Estimates for ideal, clean interfaces

With ML-r2SCAN+rVV10, we obtain for TaN (101̄0) (P6̄m2)/stannite Cu₂CdGeTe₄ (110) (remark: this method failed a lab check: work of separation) an interfacial work of separation of 0.74 J m-2.
Calculations on hexagonal Zr (101̄0)/thortveitite-type In₂Si₂O₇ (110) with ML-r2SCAN+rVV10 (remark: this method failed a lab check: work of separation) yield an interfacial work of separation of 3.23 J m-2.
With ML-r2SCAN+rVV10, we obtain for palmierite-type Ba₃V₂O₈ (011̄2)/rock-salt KF (100) an interfacial work of separation of 0.4 J m-2.
With ML-r2SCAN+rVV10, we obtain for cubic LiZn (111)/bcc Li (110) an interfacial work of separation of 1.09 J m-2.
With ML-r2SCAN+rVV10, we obtain for tetragonal Zr₃Si (110)/orthorhombic LaGaO₃ (100) (remark: this method failed a lab check: work of separation) an interfacial work of separation of 3.41 J m-2.
With ML-r2SCAN+rVV10, we obtain for α-Li₃N (101̄0)/cubic Rb₂S (110) an interfacial work of separation of 0.37 J m-2.
Calculations on I4/mmm ZrH2(101) on P63/mmc Pm(0001) with ML-r2SCAN+rVV10 yield an interfacial work of separation of 1.96 J m-2.
With ML-r2SCAN+rVV10, we obtain for hexagonal Hf₃Al₃C₅ (0001)/TiSi₂ (010) (Fddd) an interfacial work of separation of 2.54 J m-2.
With ML-r2SCAN+rVV10, we obtain for hexagonal NbN (101̄1)/orthorhombic CoB (110) an interfacial work of separation of 4.43 J m-2.
Calculations on orthorhombic ScGe₂ (001)/tetragonal MnF₂ (101) with ML-r2SCAN+rVV10 (remark: this method failed a lab check: work of separation) yield an interfacial work of separation of 1.2 J m-2.
Calculations on fcc Rh (111)/rhombohedral Bi (011̄5) with ML-r2SCAN+rVV10 yield an interfacial work of separation of 2.15 J m-2.
With ML-r2SCAN+rVV10, we obtain for monoclinic As₂Te₃ (201)/β-BaCu₄S₃ (021) an interfacial work of separation of 0.59 J m-2.
Calculations on P-62m Pt2Ge(11-21) on R-3c InF3(01-12) with ML-r2SCAN+rVV10 (remark: this method failed a lab check: work of separation) yield an interfacial work of separation of 0.79 J m-2.
With ML-r2SCAN+rVV10, we obtain for hexagonal YCu₅ (101̄0)/hexagonal V₂AlC (0001) an interfacial work of separation of 3.6 J m-2.
Calculations on tetragonal NbAs (001)/tetragonal ZrO₂ (100) with ML-r2SCAN+rVV10 (remark: this method failed a lab check: work of separation) yield an interfacial work of separation of 2.72 J m-2.
Calculations on R-3m Bi2Te3(0001) on Fm-3m MnSe(100) with ML-r2SCAN+rVV10 yield an interfacial work of separation of 0.39 J m-2.
Calculations on hexagonal WC (112̄0)/orthorhombic ZrGe₂ (010) with ML-r2SCAN+rVV10 yield an interfacial work of separation of 3.59 J m-2.
With ML-r2SCAN+rVV10, we obtain for R-3m RbYS2(10-11) on I4/mmm La2O2Te(102) an interfacial work of separation of 0.55 J m-2.
Calculations on B2 TbMg (100)/tetragonal BaO₂ (001) with ML-r2SCAN+rVV10 (remark: this method failed a lab check: work of separation) yield an interfacial work of separation of 6.22 J m-2.
Calculations on CsCl-type YbIn (100)/hexagonal NiSb (101̄0) with ML-r2SCAN+rVV10 yield an interfacial work of separation of 2 J m-2.
With ML-r2SCAN+rVV10, we obtain for rhombohedral CuGaO₂ (011̄2)/orthorhombic Zn₂SnO₄ (001) [spinel (100)] an interfacial work of separation of 1.79 J m-2.
Calculations on hexagonal Cr₂AlC (0001)/orthorhombic Ir₂Si (100) with ML-r2SCAN+rVV10 yield an interfacial work of separation of 5.13 J m-2.
Calculations on hexagonal PdTe (101̄0)/cubic ZnSe (110) with ML-r2SCAN+rVV10 (remark: this method failed a lab check: work of separation) yield an interfacial work of separation of 0.63 J m-2.
Calculations on CsCl-type LiTl (110)/face-centered cubic Ag (111) with ML-r2SCAN+rVV10 yield an interfacial work of separation of 1.53 J m-2.